HgSe2F10 (C2/c) by ML-DFT-r2SCAN => r²SCAN energy gap without spin-orbit interaction 4.35 eV
Ca3Pt4P4 (Immm) by ML-DFT-r2SCAN => bulk-to-shear modulus ratio 2.96